Surrogate-model predictions

## bixbyite In$_2$O$_3$, migration of the iodine interstitial, charge state -1
surrogate r²SCAN results
migration barrier: 1.63 eV

## cubic BAs, nitrogen interstitial neighboring a fluorine atom occupying an arsenic lattice site (N$_{\mathrm{i}}$–F$_{\mathrm{As}}$)
estimated HSE results
association energy for neutral pair from neutral constituents (positive if bound): 2.96 eV

## hafnon (HfSiO$_4$), magnesium atom occupying a silicon lattice site neighboring a gallium atom occupying a silicon lattice site (Mg$_{\mathrm{Si}}$–Ga$_{\mathrm{Si}}$)
estimated HSE results
association energy for (Ga$_{\mathrm{Si}}$-Mg$_{\mathrm{Si}}$)$^{+1}$ formed from Ga$_{\mathrm{Si}}^{0}$ + Mg$_{\mathrm{Si}}^{+1}$ (positive if bound): 0.68 eV

## 3C-SiC, migration of the calcium interstitial, charge state +2
ML-HSE results
migration barrier: 2.29 eV

## ordered Hf$_{0.5}$Zr$_{0.5}$O$_2$ (space group #7), chromium interstitial neighboring a fluorine atom occupying an oxygen lattice site (Cr$_{\mathrm{i}}$–F$_{\mathrm{O}}$), ordered arrangement of the alloy atoms
surrogate HSE results
association energy for (F$_{\mathrm{O}}$-Cr$_{\mathrm{i}}$)$^{+5}$ formed from F$_{\mathrm{O}}^{+1}$ + Cr$_{\mathrm{i}}^{+4}$ (positive if bound): -0.53 eV

## monoclinic ZrO$_2$, beryllium interstitial neighboring a scandium atom occupying a zirconium lattice site (Be$_{\mathrm{i}}$–Sc$_{\mathrm{Zr}}$)
ML-predicted HSE results
remark: shallow levels aren't counted
E$_{CBM}$ - E(+2/+1): 5.04 eV

## monoclinic HfO$_2$ (space group #14), sodium interstitial neighboring the oxygen vacancy (Na$_{\mathrm{i}}$–V$_{\mathrm{O}}$)
ML-estimated HSE results
association energy for neutral pair from neutral constituents (positive if bound): 1.35 eV

## aluminum nitride (AlN), nitrogen vacancy neighboring an iron atom occupying an aluminum lattice site (V$_{\mathrm{N}}$–Fe$_{\mathrm{Al}}$)
estimated HSE results
remark: shallow levels aren't counted
acceptor ionization energy (0/-1): 4.22 eV

## Si, vanadium interstitial neighboring a substitutional beryllium atom
estimated HSE results
association energy for Fermi level at the valence band maximum (positive if bound): 2.18 eV

## alpha-Al$_2$O$_3$ (space group #167), chlorine interstitial neighboring an yttrium atom occupying an aluminum lattice site (Cl$_{\mathrm{i}}$–Y$_{\mathrm{Al}}$)
estimated HSE results
remark: shallow levels aren't counted
E(+3/+2) - E$_{VBM}$: 0 eV

## quartz (SiO$_2$) (space group #154), sodium interstitial neighboring a tellurium atom occupying an oxygen lattice site (Na$_{\mathrm{i}}$–Te$_{\mathrm{O}}$)
estimated HSE results
association energy for (Te$_{\mathrm{O}}$-Na$_{\mathrm{i}}$)$^{+3}$ formed from Te$_{\mathrm{O}}^{+2}$ + Na$_{\mathrm{i}}^{+1}$ (positive if bound): -1.33 eV

## β-Si3N4 (space group P63/m), Na on Si's site next to Si on N's site
estimated HSE results
remark: shallow levels aren't counted
E(+1/0) - E$_{VBM}$: 1.95 eV

## gallium nitride (GaN), yttrium atom occupying a gallium lattice site neighboring a carbon atom occupying a gallium lattice site (Y$_{\mathrm{Ga}}$–C$_{\mathrm{Ga}}$)
ML-predicted HSE results
association energy for (C$_{\mathrm{Ga}}$-Y$_{\mathrm{Ga}}$)$^{0}$ formed from C$_{\mathrm{Ga}}^{+1}$ + Y$_{\mathrm{Ga}}^{0}$ + e⁻ (positive if bound): 0.75 eV

## cadmium telluride (CdTe), migration of the platinum interstitial, charge state +2
estimated r²SCAN results
migration barrier: 0.83 eV

## zinc-blende GaAs (space group F-43m), Sn on Ga's site next to interstitial K
ML-estimated HSE results
association energy for neutral pair from neutral constituents (positive if bound): -0.07 eV

## Si$_2$N$_2$O (space group #36), lithium interstitial neighboring the chromium interstitial (Li$_{\mathrm{i}}$–Cr$_{\mathrm{i}}$)
ML-estimated HSE results
remark: shallow levels aren't counted
E$_{CBM}$ - E(+1/-1): 1.78 eV